Calculated results with some random noise added

According to approximate HSE06 hybrid DFT, a beryllium dopant on a silicon site (Be_Si) in beta-silicon carbide has an acceptor level (0/−) below Ec of 1.74 eV. According to approximate HSE06 hybrid DFT, the oxygen–aluminum complex (O_i–Al_Ga) in InGaZnO4 (IGZO) (P2/m) (modeled as an ordered alloy) has a donor level (+/0) below Ec of 2.5 eV.